In place of calculations or measurements, all entries below give a machine-learned model's estimate of what the named method would yield. Some random noise has been added.

With exchange and correlation described by surrogate HSE06, the binding energy (cost of moving the two defects far apart, all species neutral) for Br on the Se sublattice directly beside a single Li atom replacing Mo in monolayer MoSe2 is 2.2 eV.
We consider a single Ru interstitial at the junction of RhSi and Si(001) (remark: an idealized interface), for which the surrogate r2SCAN segregation energy (dopant energy at the best interface site minus that inside the semiconductor) is -3.27 eV.
The binding energy obtained with surrogate HSE06 for As at a site normally held by O with In substituting for Si as its nearest neighbour in ZrSiO4 (I41/amd) (remark: all defects neutral) is 1.96 eV.
In this work, the neutral-pair binding energy (positive when the pair is more stable than its separate neutral parts) for the Cu-on-Si substitution with a vacancy left by a missing Si atom as its nearest neighbour in 3C-SiC at the surrogate HSE06 level is about 0.3 eV.
Surrogate HSE06 neutral binding energy (referenced to the two isolated neutral defects, positive if pairing is favoured) for a pair of adjacent defects in crystalline InGaZnO4, with Ga and Zn ordered in rows comprising one Co atom in place of a host In atom and the Se_O substitutional defect: about 0.9 eV.
If you need the binding energy (separated minus paired, all defects neutral) for diamond containing a substitutional La atom and a substitutional Mn atom as nearest neighbours, surrogate HSE06 gives about 3.17 eV.
We consider Si at a site normally held by La next to one Ti atom in an interstitial position in rhombohedral LaAlO3, for which the surrogate HSE06 pair stabilization energy (energy saved by combining two neutral defects into a neutral complex) is 5.5 eV.
Based on surrogate HSE06, the pair dissociation energy (energy needed to split the neutral pair into isolated neutral defects) for one Sc atom in an interstitial position with C on the Si sublattice as its nearest neighbour in SiGe, ordered as zinc blende (the real alloy is random) is estimated at 0.57 eV.
For a system consisting of the Na(110)/ZrO2(210) (polar orthorhombic hafnia structure) junction incorporating H at a dose of 1.0e15 cm^-2 (remark: this method failed a lab check: a work of adhesion's change between two substrates), the surrogate r2SCAN+rVV10 separation energy per unit area (after relaxation, impurity kept on the side that minimizes the energy) is 1.3 J/m2.
For a defect pair in SiGe (F-43m) with substitutional O on the Si site next to Li at a site normally held by Ge, surrogate HSE06 gives the pair dissociation energy (energy needed to split the neutral pair into isolated neutral defects) as about 2.9 eV.
The neutral-pair binding energy for the nearest-neighbour configuration of the Ba-on-Al substitution and C at an interstitial site in LaAlO3, according to surrogate HSE06, is about 2.0 eV.
When the W interstitial at the boundary between Si(001) and a film of Zr5Ge3 (remark: an idealized interface) is treated with surrogate r2SCAN, the segregation energy (negative when the best interface site is more stable than a site inside the semiconductor) is about -3.6 eV.
System: VC(001) (rock salt structure) covered first with B at an areal density of 8.8 nm^-2 and then with Bi(0001) (remark: this method has passed no lab check, and failed one on pairs that react); functional: surrogate r2SCAN+rVV10; relaxed separation work (lower of the values for leaving the impurity on the film or on the substrate): 0.63 J/m².
The surrogate r2SCAN number for the relaxed work of adhesion of RuAl(110) in contact with ζ-Fe2N-type Mo2C(111) across an interface containing H at 0.50 monolayer coverage (remark: not checked against measurements) is 2.2 J/m².
Modelling the C_P substitutional defect and Si substituting for In side by side in InP with surrogate HSE06, one finds that the neutral complex binding energy is about 1.24 eV.
With exchange and correlation described by surrogate r2SCAN, the segregation energy (energy change on moving the dopant from inside the semiconductor to its most stable interface site) for a single Zr interstitial at the amorphous In0.9P0.1O1.6/Si(001) interface (remark: an idealized interface; a learned potential made the glass) is -4.1 eV.
